| Formula | Space group | Method | Refractive index at 589 nm |
|---|---|---|---|
| CsTlPbBr6 | P312 | ML-r²SCAN+rVV10 shifted to the HSE06 gap | 2.0 |
| K2Rh2USe6 | C2/m | ML-r²SCAN+rVV10 shifted to the HSE06 gap | 3.3 |
| Al6Hg3Ge2Te9S11 | P1 | ML-r²SCAN+rVV10 shifted to the HSE06 gap | 3.5 |
| SrSeO3 | P21/c | ML-r²SCAN shifted to the HSE06 gap | 1.8 |